Output of a DFT surrogate (not simulated directly).

With ML-r²SCAN, we obtain for AgHgF$_{6}$ (space group P$\bar{1}$) an electron effective mass of 4.8 m_e.

With ML-r²SCAN, we obtain for YNb3O6 (space group Cmc21) an electron effective mass of 2.54 m_e.

Calculations on ErZn$_{3}$P$_{3}$ (space group P6$_{3}$/mmc) with ML-r²SCAN yield an electron effective mass of 0.46 m_e.

With ML-HSE06 with spin-orbit coupling where it matters, over all directions, we obtain for RbTlHgF$_{8}$ (space group C2/m) (carriers: electrons) an electron effective mass of 5.3 m_e.